ML-r²SCAN+rVV10 gives monoclinic Fr₂Gd₆N₂Te₇ [C2/m, No. 12] a splitting between the top valence band and the next same-spin band of 0.113 eV.